Predictions of a model fitted to DFT for possibly hypothetical materials

ML-r2SCAN gives Cu$_{3}$La$_{2}$Si (P2/m) an elastic stiffness C44 of 24 GPa.
ML-r2SCAN predicts that W$_{2}$Pt$_{2}$Hf (Pmmn) has a hyperbolic spectral bandwidth Δ(ħω) of 0.00 eV.
ML-r2SCAN predicts that AlMo$_{3}$Hf$_{4}$ (P4/mmm) has an absorption cross section per particle volume (C$_{abs}$/V) for a small sphere immersed in water, 700 to 1350 nm of 5.0 μm²/μm³.
ML-r2SCAN predicts that Pb$_{3}$SrP$_{2}$F$_{2}$ (C2/m) has a V/N of 24 Å³ per atom.
ML-r2SCAN+rVV10 gives Bi$_{4}$In$_{4}$CrLa (C2/c) an interband imaginary permittivity ε″ at 0.5 eV of 86.
ML-r2SCAN gives Ag$_{2}$MgSr$_{6}$ (Immm) a Poisson coefficient of 0.30.
ML-r2SCAN+U predicts that Ti$_{5}$Si$_{8}$Ni$_{12}$Ge$_{5}$Se$_{40}$ (Cm) has a magnetisation μ$_{0M}$ of 0.00 T.
ML-r2SCAN+rVV10 gives Cd$_{3}$Mg$_{2}$Na$_{8}$Si$_{4}$Se$_{12}$S$_{3}$ (P-1) an elastic stiffness C12 of 21 GPa.
ML-r2SCAN predicts that TaYNi$_{2}$O$_{6}$ (P2$_{1}$/c) has a sub-bandgap reflectance of 0.15.
ML-r2SCAN+rVV10 predicts that a Pt$_{3}$Sn(111)/HfC(110) stack (remark: this method failed a lab check) has a contact angle of 3 degrees.
ML-r2SCAN gives Ga$_{7}$YN$_{8}$ (Cm) a vibrational Helmholtz free energy at 50 K of 73 meV/atom.
ML-r2SCAN+rVV10 gives Sr3CaSe4 (Cmmm) (at 300 K) a lattice contribution to the thermal conductivity of 9 W/m-K.
ML-r2SCAN+U gives Pr2MgO4 (P42/ncm) a vibrational Helmholtz free energy at 298 K of 25 meV/atom.
ML-r2SCAN gives In$_{5}$NiY$_{3}$ (P-62m) an elastic stiffness C11 of 123 GPa.
ML-r2SCAN with spin–orbit coupling gives C5F8N10 (P21) a r2SCAN+SOC band gap of 4.5 eV.
ML-r2SCAN+rVV10 shifted to the HSE06 gap predicts that ScTl$_{3}$Si$_{2}$Te$_{6}$ (C2/m) has a threshold energy for direct absorption of 1 per micrometer of 1.3 eV.
ML-r2SCAN predicts that NiRhZn2 (Fm-3m) has an incompressibility K of 184 GPa.
ML-r2SCAN shifted to the HSE06 gap predicts that HgVNbTi$_{3}$SrO$_{12}$ (P4$_{2}$mc) has an Abbe number of 16.
ML-r2SCAN predicts that PtAl$_{6}$Co (C2/m) has a magnetisation μ$_{0M}$ of 0.04 T.
ML-r2SCAN and HSE06 predicts that InNiGd$_{3}$S$_{7}$ (P6$_{3}$) has an elastic stiffness C33 of 104 GPa.
ML-r2SCAN gives Ca$_{2}$Cu$_{2}$Si$_{3}$ (Cmcm) a hyperbolic spectral bandwidth Δ(ħω) of 0.00 eV.
ML-r2SCAN predicts that Pt$_{3}$PdInCd$_{2}$Cr$_{9}$ (P6$_{3}$/mmc) has an ε$_{1}$ at 633 nm of 1.
ML-r2SCAN predicts that Ti$_{5}$Ga$_{3}$Cu$_{4}$SbPd (I4/mmm) has an unscreened plasma energy (minimum over polarisation directions) of 1.7 eV.
ML-r2SCAN predicts that Ag$_{6}$RbCa$_{5}$ (Cmmm) has an imaginary permittivity ε″ at 633 nm of 10.